At the ML-r2SCAN+rVV10 level, C15H18N4O2 (space group P-1) shows an electron band mass of 7 mₑ.